# Machine-learning estimates for real and hypothetical materials (not first-principles results)

Crystal & Space group & System & Functional & γ$_{surf}$ [J/m^2] \\
\hline
EuTa7O19 & P-6c2 & (10-14) surface & ML-r²SCAN+U & 1.18 \\